Estimated by a model fitted to DFT

Co (0001) on top of Ni2Si (101) was studied in ML-predicted r2SCAN+rVV10 (remark: this method has passed no lab check, and failed one on pairs that react), where its work of separation equals 4.2 J/m².